Neural-network predictions

We ran ML-r²SCAN on Ba3CrLiO11Sr6 in #141 (300 K) and found that its median lifetime (heat carriers) is 6.8 ps.
We ran ML-r²SCAN on As2HgMgP4 in #2 (300 K) and found that its median lifetime (heat carriers) is 16.3 ps.
We ran ML-r²SCAN on O5Ta2 in #92 (300 K) and found that its median lifetime (heat carriers) is 10.2 ps.
We ran ML-r²SCAN on NdAu3O6 in C2/m (at 300 K) and found that its median lifetime (heat carriers) is 21.6 ps.
We ran ML-r²SCAN+U on Cs2Cu3F9Rb in #194 (300 K) and found that its median lifetime (heat carriers) is 5.1 ps.
When SrNiP2O7 in P-1 (at 300 K) is calculated with ML-r²SCAN+U, the median lifetime (heat carriers) is 5.9 ps.
When Cu4N12P6S in #1 (300 K) is calculated with ML-r²SCAN, the median lifetime (heat carriers) is 35.3 ps.
We ran ML-r²SCAN+rVV10 on Ag2GePbS4 in #40 (300 K) and found that its median lifetime (heat carriers) is 7.1 ps.
We ran ML-r²SCAN on SrNi(CO3)F2 in P63/m (at 300 K) and found that its median lifetime (heat carriers) is 1.99 ps.
When BaF7Nb in #11 (300 K) is calculated with ML-r²SCAN, the median lifetime (heat carriers) is 1.00 ps.
We ran ML-r²SCAN on Al3TlGa3H6 in Fm-3 (at 300 K) and found that its median lifetime (heat carriers) is 10.6 ps.
When BaAsO3 in Pnma (at 300 K) is calculated with ML-r²SCAN+U, the median lifetime (heat carriers) is 8.6 ps.
When AcAuHSb in #156 (300 K) is calculated with ML-r²SCAN+rVV10, the median lifetime (heat carriers) is 16.9 ps.
We ran ML-r²SCAN+U on Mg2Sc2AlCoO9 in P1 (at 300 K) and found that its median lifetime (heat carriers) is 8.4 ps.
We ran ML-r²SCAN on Na3LiWO5 in P-1 (at 300 K) and found that its median lifetime (heat carriers) is 6.3 ps.
When CaO6SZn2 in #146 (300 K) is calculated with ML-r²SCAN, the median lifetime (heat carriers) is 3.00 ps.
When CdCs2O4Ti in #82 (300 K) is calculated with ML-r²SCAN, the median lifetime (heat carriers) is 7.1 ps.
When Ca4N2S in Cmcm (at 300 K) is calculated with ML-r²SCAN, the median lifetime (heat carriers) is 3.72 ps.
When BaDy2S4 in Pnma (at 300 K) is calculated with ML-r²SCAN, the median lifetime (heat carriers) is 18.8 ps.
When Ba2BiSe5Y in #36 (300 K) is calculated with ML-r²SCAN+rVV10, the median lifetime (heat carriers) is 10.5 ps.
When ordered Ca0.5Sr0.5Te in #166 (300 K) is calculated with ML-r²SCAN+rVV10, the median lifetime (heat carriers) is 15.6 ps.
When Cs2S3Sn in #12 (300 K) is calculated with ML-r²SCAN+rVV10, the median lifetime (heat carriers) is 4.3 ps.
When SrY2S4 in Pnma (at 300 K) is calculated with ML-r²SCAN, the median lifetime (heat carriers) is 7.6 ps.
When LaMn2NbO6 in #14 (300 K) is calculated with ML-r²SCAN+U, the median lifetime (heat carriers) is 5.3 ps.